# ML estimates for possibly hypothetical materials

At the ML-r2SCAN+rVV10 shifted to the HSE06 gap level, SnN2H4F2 (space group C2/m) shows a refractive index at 589 nm of 1.67.

At the ML-r2SCAN shifted to the HSE06 gap level, Zn2CaSO6 (space group Fmm2) shows a refractive index at 589 nm of 1.73.

At the ML-r2SCAN shifted to the HSE06 gap level, AgCaF4 (space group I4/mcm) shows a refractive index at 589 nm of 1.70.

According to ML-r2SCAN+rVV10 shifted to the HSE06 gap, Tl2GeSe4 (space group C2/m) has a refractive index at 589 nm of 3.50.

At the ML-r2SCAN+U shifted to the HSE06 gap level, NiTlRbO3 (space group P-1) shows a refractive index at 589 nm of 2.27.

At the ML-r2SCAN shifted to the HSE06 gap level, Mg10V3O24P3F2 (space group P-6) shows a refractive index at 589 nm of 1.76.

At the ML-r2SCAN shifted to the HSE06 gap with spin–orbit coupling level, Pb2AgCsCl6 (space group P1) shows a refractive index at 589 nm of 2.09.

At the ML-r2SCAN+U shifted to the HSE06 gap level, SrBi(PO4)2 (space group P-1) shows a refractive index at 589 nm of 1.88.